| Compound | Method | Remark | eWF [eV] |
|---|---|---|---|
| crystalline ZnTi deposited on amorphous HfO2, with 2 O/nm² at the interface | ML-r2SCAN | a learned potential made the glass; this method failed a lab check | 3.79 |
| crystalline RuW on amorphous ZrO2 | ML-r2SCAN | a learned potential made the glass; this method failed a lab check | 4.14 |
| largely disordered PtTi deposited on amorphous Al2O3, with 4.5 O/nm² at the interface | ML-r2SCAN | a learned potential made the glass; this method failed a lab check | 4.40 |
| largely disordered Y3Ru on amorphous HfSiO4 with 7 O/nm² between them | ML-r2SCAN | a learned potential made the glass; this method failed a lab check | 3.62 |
| Zr3Fe on amorphous Al2O3 | ML-r2SCAN | a learned potential made the glass; this method failed a lab check | 3.64 |
| W3Ru deposited on amorphous Al2O3, with 4.5 O/nm² at the interface | ML-r2SCAN | a learned potential made the glass; this method failed a lab check | 4.66 |
| RuCd on amorphous Al2O3 | ML-r2SCAN | a learned potential made the glass; this method failed a lab check | 3.90 |
| Al3Zn on amorphous HfO2 | ML-r2SCAN | a learned potential made the glass; this method failed a lab check | 3.46 |
| Hf3Cu deposited on amorphous Al2O3 | ML-r2SCAN | a learned potential made the glass; this method failed a lab check | 3.70 |
| crystalline NiRh deposited on amorphous HfO2, with 7 O/nm² at the interface | ML-r2SCAN | a learned potential made the glass; this method failed a lab check | 5.84 |
| AlY on amorphous Al2O3 with 2 O/nm² between them | ML-r2SCAN | a learned potential made the glass; this method failed a lab check | 3.36 |
| CoTa deposited on amorphous HfO2 | ML-r2SCAN | a learned potential made the glass; this method failed a lab check | 3.86 |
| crystalline Mo3NbN4 deposited on amorphous Al2O3, with 7 O/nm² at the interface | ML-r2SCAN | a learned potential made the glass; this method failed a lab check | 5.79 |
| AlAu deposited on amorphous HfSiO4 | ML-r2SCAN | a learned potential made the glass; this method failed a lab check | 4.14 |
| crystalline Hf3ZrC4 on amorphous Al2O3 | ML-r2SCAN | a learned potential made the glass; this method failed a lab check | 4.57 |
| NiLa deposited on amorphous ZrO2 | ML-r2SCAN | a learned potential made the glass; this method failed a lab check | 3.57 |
| Zn3Ta deposited on amorphous Al2O3, with 4.5 O/nm² at the interface | ML-r2SCAN | a learned potential made the glass; this method failed a lab check | 4.58 |
| RuY deposited on amorphous HfO2, with 4.5 O/nm² at the interface | ML-r2SCAN | a learned potential made the glass; this method failed a lab check | 3.49 |
| MoTi on amorphous HfSiO4 | ML-r2SCAN | a learned potential made the glass; this method failed a lab check | 4.02 |
| Mn3Tc on amorphous ZrO2 | ML-r2SCAN | a learned potential made the glass; this method failed a lab check | 4.21 |
| crystalline Mo3WN4 on amorphous Al2O3 | ML-r2SCAN | a learned potential made the glass; this method failed a lab check | 4.26 |
| Tl3Nb deposited on amorphous SiO2 | ML-r2SCAN | a learned potential made the glass; this method failed a lab check | 3.79 |
| crystalline Ni3Ru deposited on amorphous HfSiO4, with 4.5 O/nm² at the interface | ML-r2SCAN | a learned potential made the glass; this method failed a lab check | 5.61 |
| Cr3Nb deposited on amorphous Al2O3, with 7 O/nm² at the interface | ML-r2SCAN | a learned potential made the glass; this method failed a lab check | 4.80 |
| IrY on amorphous ZrO2 | ML-r2SCAN | a learned potential made the glass; this method failed a lab check | 3.62 |
| crystalline Hf3TaN4 deposited on amorphous HfO2 | ML-r2SCAN | a learned potential made the glass; this method failed a lab check | 4.36 |
| Y3Pt deposited on amorphous SiO2 | ML-r2SCAN | a learned potential made the glass; this method failed a lab check | 3.18 |
| largely disordered HfRu deposited on amorphous HfSiO4 | ML-r2SCAN | a learned potential made the glass; this method failed a lab check | 4.06 |
| BaTi deposited on amorphous HfSiO4 | ML-r2SCAN | a learned potential made the glass; this method failed a lab check | 3.60 |
| Ti3Al deposited on amorphous HfSiO4, with 4.5 O/nm² at the interface | ML-r2SCAN | a learned potential made the glass; this method failed a lab check | 4.05 |
| Os3Nb deposited on amorphous ZrO2 | ML-r2SCAN | a learned potential made the glass; this method failed a lab check | 4.30 |
| crystalline Nb3Al deposited on amorphous ZrO2, with 7 O/nm² at the interface | ML-r2SCAN | a learned potential made the glass; this method failed a lab check | 3.88 |